# Output of a DFT surrogate for known or invented materials

Task: estimate the ML-r²SCAN result for monoclinic Ga2ZrO3(210) (Pc).
Answer: surface energy 0.63 J/m²

Q: What does ML-RPBE give for orthorhombic Ni16B2Ir(121) (Immm)?
A: The surface energy is 1.84 J/m².